Output of a DFT surrogate for real and hypothetical materials.

ML-r2SCAN gives AlPtLa$_{2}$ in Amm2 a bulk modulus K of 61 GPa.

ML-r2SCAN gives Cu$_{3}$KSe$_{2}$ in P$\bar{3}$m1 a bulk modulus K of 18.4 GPa.

ML-r2SCAN predicts that V$_{2}$Ti$_{3}$ZnN$_{6}$ in Pc has a bulk modulus K of 252 GPa.

ML-r2SCAN gives RuFe$_{15}$Ti$_{8}$ in R$\bar{3}$m a bulk modulus K of 149 GPa.

ML-r2SCAN gives Ga$_{4}$MgSr$_{2}$Te$_{3}$ in P$\bar{4}$m2 a bulk modulus K of 39.5 GPa.

ML-r2SCAN+rVV10 gives C$_{16}$H$_{20}$Cu$_{3}$Cl$_{14}$O$_{12}$ in P1 a bulk modulus K of 14.4 GPa.

ML-r2SCAN+rVV10 gives ScMg$_{2}$AsO$_{6}$ in R3 a bulk modulus K of 181 GPa.

ML-r2SCAN predicts that Re$_{4}$VGe$_{4}$ in I4/mmm has a bulk modulus K of 228 GPa.

ML-r2SCAN+U predicts that KCrPO$_{4}$F in P$\bar{1}$ has a bulk modulus K of 77 GPa.

ML-r2SCAN gives CoRuAlP in P4mm a bulk modulus K of 219 GPa.

ML-r2SCAN gives LaCuBaS$_{3}$ in Cmcm a bulk modulus K of 50.0 GPa.

ML-r2SCAN+U predicts that Cu$_{2}$BiO$_{4}$ in P2/m has a bulk modulus K of 78 GPa.